Estimated by a model fitted to DFT

1. Fd-3m LuIr2(110) on P63/mmc WB2(0001): ML-r²SCAN+rVV10 work of separation per unit area 5.4 J m-2
2. TlBr(100)/Zr3GeO8(001): ML-r²SCAN+rVV10 work of separation per unit area 0.2 J m-2
3. K2S(111)/KHgF3(100): ML-r²SCAN+rVV10 work of separation per unit area 1.5 J m-2
4. WB(112)/Ca4P2O(001): ML-r²SCAN+rVV10 (remark: this method failed a lab check: work of separation) work of separation per unit area 1.7 J m-2
5. Ba2ZrO4(001)/PrOBr(001): ML-r²SCAN+rVV10 work of separation per unit area 0.3 J m-2
6. Os(0001) on a Ta2O5(110) (B-type pentoxide structure) substrate: ML-r²SCAN+rVV10 (remark: this method failed a lab check: a work of adhesion's change between two substrates) interface separation energy 1.5 J m-2
7. MoB2(10-14)/Ba2Bi2O5(100): ML-r²SCAN+rVV10 (remark: this method failed a lab check: work of separation) work of separation per unit area 1.5 J m-2
8. Al(111) on a TiO2-terminated BaTiO3(001) (cubic perovskite structure) substrate: ML-r²SCAN+rVV10 (remark: this method failed a lab check: a work of adhesion's change between two substrates) interface separation energy 1.5 J m-2
9. Co2FeAl(100)/Cr(110): ML-r²SCAN+rVV10 work of separation per unit area 4.5 J m-2
10. Ti2C(111)/RbTmO2(0001): ML-r²SCAN+rVV10 (remark: this method failed a lab check: work of separation) work of separation per unit area 0.5 J m-2
11. Fm-3m LaTe(100) on P6/mmm HfB2(0001): ML-r²SCAN+rVV10 work of separation per unit area 2.6 J m-2
12. SrMg(110)/Cu(100): ML-r²SCAN+rVV10 work of separation per unit area 2 J m-2